Predictions of a model fitted to DFT for materials that may not exist (not simulated directly):

crystal  space group  theory  estimated bandgap energy [eV]
CsAl₆CdTe₃P₅  P1̄, no. 2  ML-HSE  2.06